Estimates, from a fitted model

Columns: ML-estimated bulk modulus B [GPa]; ML-estimated coefficient of linear thermal expansion [10⁻⁶/K]; ML-estimated volume per atom [Å³]; ML-estimated shear modulus [GPa]; ML-estimated Debye temperature [K]
Co$_{2}$Pb$_{2}$Y | 79 14.7 20.2 33 211
SmP2Pt2 | 156 12.4 16.67 60 270
lithium aluminum tetrafluoride | 77 14.4 10.34 48 602
Al$_{2}$H$_{6}$O$_{12}$Sn$_{3}$ | 108 9.6 9.03 65 546
Ga$_{2}$Gd$_{6}$MgS$_{13}$ | 72 11.3 21.7 32 284
Ga$_{0.05}$Al$_{0.95}$P | 88 3.8 20.4 48 521
AsCu$_{3}$Te$_{4}$ | 55 10.0 25.9 21 214
SrTeN2 | 52 18.7 19.90 27 255
P6$_{3}$/mmc CCuZr$_{2}$ | 135 8.0 15.85 59 355
Br$_{2}$CaO$_{6}$ | 30.0 34.2 15.42 17 280
Ba$_{2}$CuO$_{3}$ | 95 15.4 17.09 44 334
AgLaO$_{4}$ | 96 11.9 14.22 38 328
P63/mmc Mn1.74Sn2.26 | 64 18.5 19.04 40 275
As$_{4}$ClH$_{4}$NO$_{6}$ | 25.0 23.3 13.14 14 270
Pt$_{0.94}$Ni$_{0.06}$O | 227 5.2 12.11 51 277
P41212 H3LaO2 | 56 15.8 10.90 27 364
P$\bar{6}$m2 Cr$_{3}$K$_{2}$P$_{3}$ | 39.6 21.4 20.4 22 279
P6$_{3}$mc B$_{4}$C$_{4}$Si | 237 5.3 8.22 190 1175
CuOSTa | 151 10.1 13.68 64 294
Sc$_{0.8676}$Fe$_{0.0754}$O | 172 11.2 11.77 90 635
Be$_{4}$Ge$_{2}$H$_{2}$O$_{9}$ | 78 7.9 9.44 60 627
CeCuO$_{3}$ | 135 10.0 12.28 57 399
Rb2LiCuReF9 | 35.0 24.6 14.56 17 256
C2/c CsGd(SiO3)2 | 64 11.1 15.79 33 357
Cd2SiH2O5 | 76 8.5 11.41 28 348
Ge$_{12}$Yb | 71 12.8 20.7 38 288
Br$_{2}$NiO$_{2}$Sr$_{2}$ | 49.2 19.2 19.52 27 249
VTe$_{0.06}$Se$_{1.94}$ | 45.2 15.4 20.2 18 204
Cl$_{3}$CrH$_{9}$N$_{3}$ | 20.5 26.0 11.35 12 335
InNNi$_{2}$ | 163 13.3 12.01 58 328
CePt$_{2}$ | 159 10.4 19.33 62 223
Cl$_{2}$CuO$_{6}$ | 18.8 29.2 14.18 11 244